Estimates, from a fitted model

# ML-estimated effective electron mass [m_e]; ML-estimated static dielectric constant; ML-estimated fundamental gap [eV]
Dy3Sn2As3S16 is 0.76 13.8 1.97
InCl3 (indium chloride) is 0.60 6.4 5.10
Rb2MoCl6 (rubidium molybdenum chloride) is 5.1 6.6 1.73
SrLaMnO6 (strontium lanthanum manganese oxide) is 7.0 15.7 1.75
SnI is 0.228 27.2 1.23
MgGeAs2 is 0.096 12.2 1.49
GeC is 0.376 10.1 2.58
Cs4K2In6Sb3P5 is 0.201 13.1 0.93